Neural-network predictions for materials that may not exist (not first-principles results).

When amorphous Si0.63Al0.26Ti0.11O1.87 is calculated with ML-DFT (r2SCAN) (remark: a learned potential made the glass), the ΔEf is -2.98 eV/atom.